* LaFe2 (space group I-4m2): ML-r²SCAN+rVV10 largest atomic moment 2.76 μB
* CrGa2RuO6 (space group P3m1): ML-DFT (r2SCAN) largest atomic moment 2.40 μB